{"compound": "KNb0.5Sb0.5O3/Ba0.5Ca0.5Sn0.75Ti0.25O3 interface on a (001) KTaO3 substrate", "method": "an ML model of a dielectric-dependent hybrid+SOC", "remark": "this method failed a lab check", "valence band offset of KNb0.5Sb0.5O3 with respect to Ba0.5Ca0.5Sn0.75Ti0.25O3 [eV]": 0.02}
{"compound": "(0001) Al3 C4 Zr2 surface", "space_group": "P63/mmc, #194", "method": "ML-r²SCAN", "E_surf [J m⁻²]": 1.69}
{"compound": "Ti0.67Mg0.18Y0.15O1.745 glass", "method": "ML-r2SCAN+rVV10", "remark": "a learned potential made the glass", "E-modulus [GPa]": 124}
{"compound": "B3 O5 Rb1", "space_group": "Pna21, #33", "system": "at 300 K", "method": "ML-r²SCAN", "phonon thermal conductivity of the isotopically pure crystal [W/(m·K)]": 1.97}
{"compound": "amorphous As25Te29Se46", "method": "ML-r2SCAN+rVV10", "remark": "a learned potential made the glass", "density ρ [g/cm³]": 4.86}
{"compound": "(111) Cu1 O2 Sr1 surface", "space_group": "P4/nmm, #129", "method": "ML-r²SCAN", "VBM depth below vacuum [eV]": 4.11}
{"compound": "SiAlYOxNy glass (Si:Al:Y = 55:42:3, O:N = 63:37)", "method": "ML-r²SCAN", "remark": "a learned potential made the glass", "total dielectric constant (electronic + ionic)": 7.9}
{"compound": "ScB2/AlSb(110) interface", "method": "ML-r2SCAN with HSE06 band edges", "remark": "this method failed a lab check", "n-type barrier height [eV]": 0.89}
{"compound": "SiCaOxNy glass (Si:Ca = 78:22, O:N = 87:13)", "method": "ML-r2SCAN+rVV10", "remark": "a learned potential made the glass", "density ρ [g/cm³]": 2.59}
{"compound": "Br5 Rh1 Sn1", "space_group": "P212121, #19", "method": "ML-r²SCAN", "formation energy from the elements [eV atom⁻¹]": -0.68}
{"compound": "C1 Sc4 Se2", "space_group": "Cmmm, #65", "method": "ML-r²SCAN", "shear modulus [GPa]": 56}
{"compound": "Sn0.76Si0.15In0.09O1.955 glass", "method": "ML-r2SCAN+rVV10", "remark": "a learned potential made the glass", "E-modulus [GPa]": 113}
{"compound": "Al1 La2 N5 W1", "space_group": "P42/mbc, #135", "method": "ML-r²SCAN", "effective mass of a hole (m*_h) [m_e]": 1.02}
{"compound": "interface between Si3Nb and a-Al2O3", "method": "ML-r²SCAN", "remark": "a learned potential made the glass", "work of separation with slabs frozen at the interface geometry [J m⁻²]": 1.32}
{"compound": "CsNb6Te8", "space_group": "P-3", "system": "(10-10) surface", "method": "an ML model of the study of adsorption in HSE06+D4 (starting from r2SCAN's structures)", "HSE06+D4 adsorption energy of sulfur [eV]": -2.84}
{"compound": "As2 Mg1 Sr2", "space_group": "Ibam, #72", "method": "ML-r2SCAN and r2SCAN+rVV10", "high-frequency dielectric constant ε_∞": 7.49}
{"compound": "C7H7ClN4O", "space_group": "P-1", "system": "Cl vacancy", "method": "ML-DD-RSH-CAM", "remark": "further charges may be stable", "charge-state transition level (+1/0) referenced to the VBM [eV]": 2.05}
{"compound": "B3 C21 Cs2 K1", "space_group": "P63/mmc, #194", "system": "B vacancy diffusion, ion charge: 2, path: the easiest", "method": "ML-r2SCAN on a learned potential's paths", "migration barrier E_m [eV]": 2.09}
{"compound": "Ba1 Mo4 O16 P2", "space_group": "I-42m, #121", "system": "Li-on-Ba substitution", "method": "ML-r2SCAN with HSE06 band edges", "remark": "further charges may be stable", "charge-state transition level (0/-1) referenced to the VBM [eV]": 1.35}
{"compound": "Ac2 Bi1 Te1", "space_group": "Cm, #8", "method": "ML-r²SCAN", "compression modulus [GPa]": 48.4}
{"compound": "GeSb4S7", "space_group": "P21/m", "system": "Ga on Ge's site", "method": "ML-r2SCAN+rVV10 with HSE06 band edges", "remark": "further charges may be stable", "charge-state transition level (0/-1) referenced to the VBM [eV]": 0.79}
{"compound": "Ag1 Sb3 Si2", "space_group": "Cc, #9", "method": "ML-r2SCAN+rVV10", "formation energy from the elements [eV atom⁻¹]": 0.16}
{"compound": "fcc Rh", "system": "dilute Ba solute", "method": "ML-r²SCAN", "solution enthalpy referenced to the pure solute element [eV]": 4.06}
{"compound": "(0001) Ge2 N1 O2 surface", "space_group": "R-3m, #166", "method": "ML-r²SCAN", "E_surf [J m⁻²]": 0.03}
{"compound": "Zr0.41C0.29N0.3 glass (2.590 g/cm3)", "method": "ML-r²SCAN", "remark": "a learned potential made the glass", "total dielectric constant (electronic + ionic)": 18.9}
{"compound": "Pd1 Y1", "space_group": "Cmcm, #63", "method": "ML-r²SCAN", "intraband plasma frequency [eV]": 4.72}
{"compound": "Mg2ScIrPdW", "space_group": "C2", "method": "ML-r²SCAN", "formation energy from the elements [eV atom⁻¹]": -0.43}
{"compound": "Cl1 F5 Na1", "space_group": "P-1, #2", "method": "ML-r²SCAN", "effective mass of a hole (m*_h) [m_e]": 10.7}
{"compound": "Au19 Ba2 Ir4 Zn15", "space_group": "I4, #79", "method": "ML-r²SCAN", "intraband plasma frequency [eV]": 3.58}
{"compound": "Ag2 O5 Sc2 Se2 Sr3", "space_group": "I4/mmm, #139", "method": "ML-r²SCAN", "remark": "without LO-TO splitting", "highest optical phonon frequency at Γ [cm⁻¹]": 727}
{"compound": "Hf0.86Mg0.14O1.86 glass", "method": "ML-r2SCAN+rVV10", "remark": "a learned potential made the glass", "density ρ [g/cm³]": 8.95}
{"compound": "I6 Li3 Sm1", "space_group": "C2/m, #12", "method": "ML-r2SCAN+rVV10", "effective mass of a hole (m*_h) [m_e]": 1.14}